Q: What does ML-r2SCAN+rVV10 give for BaMgOTe (P3m1)?
A: The CB1–CB2 separation is 1.1 eV.

Q: What does ML-r²SCAN give for CaPt2Ir2 (I4/mmm)?
A: The ε2 at 5 eV excluding the intraband (Drude) term is 6.5.